ML estimates for known or invented materials (not first-principles results):

ML-r2SCAN+rVV10 run on monolayer GaTe on NbN(100) finished: unrelaxed separation energy per unit area = 0.86 J/m^2
ML-r2SCAN+rVV10 run on 1L SnSe2 contacted by CuZn (110) finished: unrelaxed separation energy per unit area = 3.77 J/m^2
ML-r2SCAN+rVV10 run on monolayer GeS on Mg(0001) finished: unrelaxed separation energy per unit area = 0.69 J/m^2
ML-r2SCAN+rVV10 run on monolayer arsenene on W(110) finished: unrelaxed separation energy per unit area = 2.21 J/m^2
ML-r2SCAN+rVV10 run on 1L MoS2 contacted by Pt (110) finished: unrelaxed separation energy per unit area = 1.75 J/m^2
ML-r2SCAN+rVV10 run on monolayer MoS2 on V(110) finished: unrelaxed separation energy per unit area = 2.55 J/m^2
ML-r2SCAN+rVV10 run on 1L GaTe contacted by CoSi2 (110) finished: unrelaxed separation energy per unit area = 0.65 J/m^2
ML-r2SCAN+rVV10 run on monolayer MoTe2 on Al(110) finished: unrelaxed separation energy per unit area = 0.58 J/m^2